Provenance: each value below was estimated by a machine-learned model emulating the named method, and none was calculated or measured. Some random noise has been added.

As for Cr(110) on HfO2(-111) (baddeleyite structure) with 0.14 ML of S trapped beneath the film (remark: not checked against measurements), the relaxed adhesion energy (work per area to split the interface, minimized over which surface keeps the impurity) with surrogate r2SCAN comes out at about 0.8 J/m².
Going by surrogate r2SCAN, the work of adhesion (energy per area to part the interface into relaxed surfaces, leaving the impurity where the energy is lower) for the Be(0001)/B-ended TaB2(0001) (aluminium diboride structure) stack with Ti at 1/4 monolayer coverage between the layers (remark: not checked against measurements) should be 2.2 J/m2.
The surrogate r2SCAN+rVV10 relaxed work of separation (impurity left on the energetically preferred surface) for an overlayer of Co(0001) on fluorite-type CaF2(111) with 1.3e15 C atoms per square centimetre at the buried interface (remark: this method failed a lab check: a work of adhesion's change between two substrates) is about 0.3 J/m2.
With surrogate r2SCAN, the separation energy per unit area (after relaxation, impurity kept on the side that minimizes the energy) for Au(111) on WB(112) (α-MoB structure) with 7.8e14 atoms/cm² of S trapped beneath the film (remark: not checked against measurements) is 0.2 J/m2.
Checked the surrogate r2SCAN+rVV10 impurity-modified work of separation for the Bi(0001)/NiSi(011) (MnP structure) interface with Cl at a dose of 9.1e14 cm^-2 (remark: this method has passed no lab check, and failed one on pairs that react) and got 0.3 J/m2.
With surrogate r2SCAN, the interfacial work of separation for the W(110)/TaN-ended ε-Fe2N-type Ta2N(10-11) junction incorporating an amount of Cl equivalent to 3/4 ML (remark: not checked against measurements) is 1.10 J/m2.
The surrogate r2SCAN+rVV10 work of separation (relaxed, with the impurity staying on whichever surface gives the lower energy) for Ag(111) on fluorite-type NiSi2(111) with 8.0 atoms/nm² of O where the two meet (remark: this method has passed no lab check, and failed one on pairs that react) is 1.31 J/m2.
In surrogate r2SCAN, the relaxed adhesion energy (work per area to split the interface, minimized over which surface keeps the impurity) associated with the Tl(0001)/PtCoO2(11-20) (delafossite structure) junction incorporating H impurities at 1.4e15 cm⁻² (remark: not checked against measurements) is 0.73 J/m².
The surrogate r2SCAN+rVV10 result for the relaxed work of separation of Pt(001) on Li-ended γ-LiAlO2-type LiAlO2(101) with N at a coverage of 1/3 ML trapped beneath the film (remark: this method failed a lab check: a work of adhesion's change between two substrates) is 0.93 J/m2.
The surrogate r2SCAN+rVV10 result for the relaxed work of separation (impurity left on the energetically preferred surface) of an interface holding 1.3e15 Al atoms per square centimetre between Ru(0001) and tugarinovite-type MoO2(100) (remark: this method has passed no lab check, and failed one on pairs that react) is 2.7 J/m².
System: an overlayer of W(110) on S-ended 211 MAX-type Ti2SC(0001) with Cl at a dose of 4.5e14 cm^-2 at the buried interface (remark: not checked against measurements); functional: surrogate r2SCAN; work of separation: about 0.0 J/m².
Surrogate r2SCAN+rVV10 predicts the interfacial work of separation for the interface between Pd(111) and TiN(001) (rock salt structure) containing C at 1/4 monolayer coverage (remark: this method has passed no lab check, and failed one on pairs that react) to be about 1.9 J/m².
Within surrogate r2SCAN+rVV10, the work of separation after relaxation for the interface between Pb(111) and V-ended V2AlC(0001) (211 MAX structure) containing 9.6e14 atoms/cm² of C (remark: this method has passed no lab check, and failed one on pairs that react) comes to 1.5 J/m2.
For reference, the surrogate r2SCAN+rVV10 separation energy per unit area (after relaxation, impurity kept on the side that minimizes the energy) for CuPd(110) on SiO2(111) (α-cristobalite structure) with 4.8e14 Si atoms per square centimetre trapped beneath the film (remark: this method failed a lab check: a work of adhesion's change between two substrates) is 0.7 J/m2.
The surrogate r2SCAN functional places the relaxed work of separation for RuAl(110)/baddeleyite-type ZrO2(111) with 10.1 atoms of Mn per square nanometre between film and substrate (remark: not checked against measurements) at 1.93 J/m2.
The surrogate r2SCAN+rVV10 functional places the relaxed film-substrate work of separation for W(110) in contact with Mn5Si3-type Ti5Si3(10-10) across an interface containing a sheet density of 5.3e14 Cl atoms per cm² (remark: this method has passed no lab check, and failed one on pairs that react) at 0.8 J/m2.
